These calculated values have been blurred a little, so none is exact

approximate HSE06 gives a Pd_Si substitution in diamond cubic Si a location of ε(0/-1) above the valence band edge of 0.73 eV.
approximate HSE06 gives one Mg atom in place of a host Hf atom immediately neighbouring Al occupying one Hf site in monoclinic HfO2 [P21/c] (remark: the host may rearrange around Al_Hf–Mg_Hf(-1)) a -1/-3 level below the conduction band minimum of 2.58 eV.
approximate HSE06 gives a complex of La replacing an Al atom and the Al vacancy in alpha-Al2O3 (remark: La_Al–v_Al(+2) can rearrange into a lower defect; the host may rearrange around La_Al–v_Al(+2); La_Al–v_Al can rearrange into a lower defect; the host may rearrange around v_Al(+1); v_Al can rearrange into a lower defect) a binding energy of the pair in charge state +2 of 1.52 eV.